Estimated by a model fitted to DFT

Within ML-estimated r2SCAN+rVV10, TiRu(100) on top of Nb₂C(100) is found to have a work of interfacial separation of 4.66 J/m^2. Within ML-estimated r2SCAN+rVV10, CuAu(110) on top of VH₂(110) is found to have a work of interfacial separation of 2.37 J/m^2. Fm-3m Rh2P(110) on Fd-3m TiW(110) [bcc (110)] was studied in ML-estimated r2SCAN+rVV10, where its work of interfacial separation equals 4.56 J/m^2. Im-3m W(110) on F-43m AlSb(100) was studied in ML-estimated r2SCAN+rVV10 (remark: this method failed a lab check: work of separation), where its work of interfacial separation equals 3.03 J/m^2. Within ML-estimated r2SCAN+rVV10, Pnma PtSi(100) on Pa-3 PdAs2(100) is found to have a work of interfacial separation of 2.15 J/m^2. Fe₃Si(110) on top of cubic CsPbBr₃(110) was studied in ML-estimated r2SCAN+rVV10 (remark: this method failed a lab check: work of separation), where its work of interfacial separation equals 0.92 J/m^2. Within ML-estimated r2SCAN+rVV10, Ca₂PI(0001) on top of c-BN(111)A is found to have a work of interfacial separation of 0.31 J/m^2. MgAl₂O₄(110) on top of NaBr(110) was studied in ML-estimated r2SCAN+rVV10, where its work of interfacial separation equals 0.74 J/m^2.